The room-temperature ML-estimated highest phonon frequency in AsFeMoO$_{7}$ is 1070 cm-1.
Room-temperature ML-estimated highest phonon frequency of PH$_{2}$RuO$_{5}$ (C2/c, monoclinic): 3159 cm⁻¹
One useful number: LiZrSeN has an ML-estimated highest zone-centre phonon frequency of 550 cm⁻¹.
Meanwhile, the ML-estimated highest Γ-point phonon frequency of Tm$_{6}$Sc$_{2}$Se$_{3}$SO$_{8}$ is 586 cm⁻¹.
Regarding Tl$_{3}$BiS$_{3}$, its ML-estimated maximum zone-centre phonon frequency is 334 cm⁻¹.
ML-estimated highest zone-centre phonon frequency of Li$_{2}$Ni(MoO$_{4}$)$_{2}$ at 300 K: 109 meV
Note that the room-temperature ML-estimated highest optical mode frequency of HgAl$_{2}$Te$_{4}$ is 10.1 THz.
The ML-estimated highest optical phonon frequency shown by TiAl$_{2}$S$_{4}$ is 15.6 THz.